The (010) surface of SrGaO(BO3) (Ccc2) was studied in ML-r²SCAN, where its E_surf equals 0.53 J m⁻².
P0.48Ta0.36B0.16 glass was studied in ML-r²SCAN (remark: a learned potential made the glass; the modulus is about 15% above a fully relaxed glass's), where its tensile modulus equals 156 GPa.
Within ML-r²SCAN+rVV10, Sc4As2Se3 (F-43m) is found to have a formation enthalpy of -1.69 eV atom⁻¹.
Within ML-r²SCAN, tetragonal YSmZr2Sn2 (I4mm, no. 107) is found to have an ωp of 2.64 eV.
Within ML-r²SCAN+rVV10, triclinic C20H17GeN (P-1, no. 2) is found to have a hole effective mass mp* of 9.9 mₑ.
hexagonal Y10RhCd3 (P63/mmc, no. 194) was studied in ML-r²SCAN, where its electrical resistivity at 300 K equals 197 μΩ-cm.
Within ML-HSE06 + spin-orbit coupling, the Ga0.5625In0.4375As/AlSb0.125As0.875 heterojunction grown on GaAs(001) (remark: this method failed a lab check) is found to have a ΔEc (AlAs0.875Sb0.125 relative to In0.4375Ga0.5625As) of 0.41 eV.
Within ML-r²SCAN+rVV10 with HSE06 band edges, C2/c V2Se9(110) on R-3m CdCN2(11-20) is found to have a ΔEv (V2Se9 relative to CdCN2) of 0.33 eV.
Within ML-r²SCAN, Ca4LaPd15 (P4/mmm) is found to have a K0 of 111 GPa.
Zn2TiF8 (C2/m) was studied in ML-HSE06, where its predicted E_gap equals 5.60 eV.
Within ML-r²SCAN+rVV10 with HSE06 band edges, the cubic ScAl3(111)/hexagonal MoS2(0001) interface (remark: this method failed a lab check) is found to have a Schottky barrier to the conduction band of 0.45 eV.
Within ML-r²SCAN, the Pt–Ge antisite pair in tetragonal TbPt2Ge2 (I4/mmm, no. 139) (charge: 0) is found to have a total energy change on exchanging the positions of two nearby atoms of 1.47 eV.